ML-DFT-r2SCAN predicts that Ba8Co3Ag2 (Cmmm) has an interband ε2 (0.75 eV) of 30.8. ML-r2SCAN+U predicts that AuCsO7V2 (P2/c) has a lead of parallel spins over the best other order of -4 meV per magnetic atom.